# Output of a DFT surrogate for possibly hypothetical materials

[ML-r2SCAN with HSE06 band edges] Yb contact to Ge(111) (remark: this method failed a lab check): Ec − EF at the interface = 0.41 eV
[ML-DFT-r2SCAN] Mn9V16Ga3Fe8 (Fmmm), (031) surface: specific surface energy = 2.36 J m-2